Calculated results with some random noise added

## β-Ga2O3, interstitial Ga beside Zn on the Ga site
approximate HSE06 results
binding energy with the Fermi level at the conduction band's bottom: 1.04 eV

## alpha-GaN, nearest-neighbor pair of a missing Ga atom and B substituting for Ga
approximate HSE06 results
remark: B_Ga–v_Ga can rearrange into a lower defect
(-1/-2) level measured from the valence band maximum: 1.73 eV

## α-quartz SiO2 in P3221, Hf_Si-S_O complex
approximate HSE06 results
remark: the host may rearrange around Hf_Si–S_O(+2); S_O(+2) may not be converged; the host may rearrange around S_O(+2)
fixed-charge binding energy for Hf_Si(0) + S_O(+2) → Hf_Si–S_O(+2): 1.92 eV

## zinc-blende SiC, 1NN complex of one C atom in place of a host Si atom with B on the Si sublattice
approximate HSE06 results
transition level above valence band (+1/0): 0.15 eV

## monoclinic HfO2 in P21/c, first-neighbour pair formed by one F atom in place of a host O atom and one Sr atom in place of a host Hf atom
approximate HSE06 results
binding energy associated with F_O(+1) + Sr_Hf(-2) → F_O–Sr_Hf(-1): 0.84 eV

## monoclinic ZrO2 in P21/c, nearest-neighbour pair of substitutional Al on the Zr site and the N-on-O substitution
approximate HSE06 results
remark: Al_Zr–N_O(+4) has rearranged away from the named sites
charge-conserving binding energy for Al_Zr(0) + N_O(+4) → Al_Zr–N_O(+4): 2.81 eV

## ZrSiO4 in I41/amd, diffusing Sb interstitials [-1], zircon-type
approximate r2SCAN results
migration barrier (along [0 0 1]): 0.06 eV

## HfZrO4 in Pc, Sb(i) with charge +5, ordered ferroelectric
approximate HSE06 results
remark: The r2SCAN search in the smaller supercell gave a path whose top lies 0.3 eV above this path's highest saddle in that same cell; In r2SCAN the search met a form with two or more host atoms on other elements' sites, 2.4 eV under the path's top
migration barrier (within the (0 1 0) plane): 3.16 eV

## bixbyite Sc2O3, Sn(i) in charge state 0
approximate r2SCAN results
activation energy for migration (in all three dimensions): 2.96 eV

## diamond cubic Si in Fd-3m, interstitial fluorine beside an aluminum atom occupying a silicon site
approximate HSE06 results
binding energy (Fermi level at mid-gap): 1.29 eV

## WSe2 in P63/mmc, interstitial Pt diffusion, bulk 2H, charge 0
approximate r2SCAN results
migration barrier (within the (0 0 1) plane): 1.33 eV

## α-BeO, B on Be's site next to interstitial H
approximate HSE06 results
Fermi-level-dependent binding energy at mid-gap: -0.13 eV